Estimates for ideal, clean interfaces

P6/mmm YGa2(11-20) on P63/mmc Ta2AlC(0001) | surrogate r2SCAN+rVV10 | work of separation: 3.76 J/m²
NiAl(110) on PtCoO2(11−20) (delafossite structure) | surrogate r2SCAN+rVV10 (remark: this method has passed no lab check, and failed one on pairs that react) | work of separation: 2.85 J/m²
tetragonal TaP(001) deposited on tetragonal Ti<sub>4</sub>O<sub>5</sub>(100) | surrogate r2SCAN+rVV10 | work of separation: 3.53 J/m²
hexagonal CdSe(11-20) deposited on cubic Ca<sub>3</sub>BiN(110) | surrogate r2SCAN+rVV10 | work of separation: 0.73 J/m²
orthorhombic In<sub>4</sub>Se<sub>3</sub>(010) deposited on cubic CsBr(110) | surrogate r2SCAN+rVV10 | work of separation: 0.2 J/m²
W(110) (Pm-3n) deposited on tetragonal InGaAs<sub>2</sub>(100) [zincblende (110)] | surrogate r2SCAN+rVV10 (remark: this method failed a lab check: work of separation) | work of separation: 2.89 J/m²
P6/mmm TaB2(10-11) on Im-3m Ta(110) | surrogate r2SCAN+rVV10 | work of separation: 4.52 J/m²
Ag(001)/Ca-ended CaTiO<sub>3</sub>(010) interface | surrogate r2SCAN+rVV10 (remark: this method failed a lab check: a work of adhesion's change between two substrates) | work of separation: 0.72 J/m²
Ru(0001)/B-ended TaB<sub>2</sub>(0001) interface | surrogate r2SCAN+rVV10 (remark: this method has passed no lab check, and failed one on pairs that react) | work of separation: 4.64 J/m²
Hf(0001)/V-ended V<sub>3</sub>Si(111) interface | surrogate r2SCAN+rVV10 (remark: this method has passed no lab check, and failed one on pairs that react) | work of separation: 4.14 J/m²
cubic Al(100) deposited on tetragonal Cu<sub>2</sub>HgGeS<sub>4</sub>(103) | surrogate r2SCAN+rVV10 (remark: this method failed a lab check: work of separation) | work of separation: 1.15 J/m²
tetragonal Zr<sub>9</sub>S<sub>2</sub>(001) deposited on cubic FeRh(100) | surrogate r2SCAN+rVV10 | work of separation: 3.69 J/m²
hexagonal CoSn(0001) deposited on tetragonal FeGa<sub>3</sub>(111) | surrogate r2SCAN+rVV10 (remark: this method failed a lab check: work of separation) | work of separation: 3.07 J/m²
RuAl(110) on Ti-ended Ti2SC(0001) (211 MAX structure) | surrogate r2SCAN+rVV10 (remark: this method has passed no lab check, and failed one on pairs that react) | work of separation: 4.8 J/m²
cubic NiSi<sub>2</sub>(110) deposited on cubic YH<sub>2</sub>(111) | surrogate r2SCAN+rVV10 | work of separation: 1.85 J/m²
Pnma Ni2Si(101) on Pbcn Mo2C(010) | surrogate r2SCAN+rVV10 | work of separation: 4.39 J/m²
tetragonal Pt<sub>2</sub>Si(101) deposited on cubic PrMg<sub>2</sub>(111) | surrogate r2SCAN+rVV10 | work of separation: 3.18 J/m²
Pnma PtSi(101) on P6/mmm HfB2(11-20) | surrogate r2SCAN+rVV10 | work of separation: 3.59 J/m²
tetragonal Hf<sub>3</sub>Si<sub>2</sub>(110) deposited on hexagonal Cr<sub>2</sub>AlC(0001) | surrogate r2SCAN+rVV10 | work of separation: 5 J/m²
P6422 TaSi2(0001) on Cmce KO(111) | surrogate r2SCAN+rVV10 (remark: this method failed a lab check: work of separation) | work of separation: 2.27 J/m²
tetragonal Pd<sub>4</sub>S(100) deposited on tetragonal AlGaAs<sub>2</sub>(100) [zincblende (110)] | surrogate r2SCAN+rVV10 (remark: this method failed a lab check: work of separation) | work of separation: 2.33 J/m²
cubic LaPb<sub>3</sub>(100) deposited on tetragonal NbAs(103) | surrogate r2SCAN+rVV10 | work of separation: 1.65 J/m²
Os(0001) on BN(0001) (layered boron nitride structure) | surrogate r2SCAN+rVV10 (remark: this method failed its lab check) | work of separation: 0.5 J/m²
monoclinic Ta<sub>2</sub>O<sub>5</sub>(110) deposited on orthorhombic PtF<sub>4</sub>(010) | surrogate r2SCAN+rVV10 | work of separation: 0.85 J/m²